formula, space group, theory, estimated bandgap [eV]
orthorhombic vanadium pentasulfide, "Pnma, no. 62", ML-GW (G0W0@r2SCAN), 0.83
monoclinic Ag3AuRu2(SeO4)6, "C2/m, no. 12", ML-hybrid DFT (HSE06), 1.39
rhombohedral Na6Hg3I6Br2Cl4, "R3, no. 146", ML-hybrid DFT (HSE06), 2.98
rhombohedral silver orthotellurate, "R-3, no. 148", ML-hybrid DFT (HSE06), 1.37